Y2NbS (P-3m1) | ML-r2SCAN+rVV10 | interband part of Im ε(ω) at a photon energy of 1 eV: 25
Li₃MgSi₄ (lithium magnesium silicide) (P4₁) | ML-DFT-r2SCAN | interband part of Im ε(ω) at a photon energy of 1 eV: 19
Zn12P2Pt9Au6 (P21/c) | ML-DFT-r2SCAN | interband part of Im ε(ω) at a photon energy of 1 eV: 44
Au₂Pd₄Ga₄Ti₅Ta (P4/mmm) | ML-DFT-r2SCAN | interband part of Im ε(ω) at a photon energy of 1 eV: 40
PdSn₄MnLaBa (P-3m1) | ML-r2SCAN+rVV10 | interband part of Im ε(ω) at a photon energy of 1 eV: 25
CdZr₂Pd₉ intermetallic (P4/mmm) | ML-DFT-r2SCAN | interband part of Im ε(ω) at a photon energy of 1 eV: 10
Si₂IrPd (C2/m) | ML-DFT-r2SCAN | interband part of Im ε(ω) at a photon energy of 1 eV: 14
Zr₉ZnSi₂Ni₂₄ (I-4m2) | ML-DFT-r2SCAN | interband part of Im ε(ω) at a photon energy of 1 eV: 42
MnEu8Sn2 (C2/m) | ML-DFT-r2SCAN | interband part of Im ε(ω) at a photon energy of 1 eV: 21
Ni₂IrGa₆ intermetallic (C2/m) | ML-r2SCAN+rVV10 | interband part of Im ε(ω) at a photon energy of 1 eV: 29
Cu₆B₃Ir₂Ru (P2₁/m) | ML-DFT-r2SCAN | interband part of Im ε(ω) at a photon energy of 1 eV: 35
Zn₈Si (zinc silicide) (I4/mmm) | ML-DFT-r2SCAN | interband part of Im ε(ω) at a photon energy of 1 eV: 40